Q: What does ML-DFT-HSE06 give for La3Sc4Fe10Sn3O32 [P-62m]?
A: The estimated E_gap is 1.4 eV.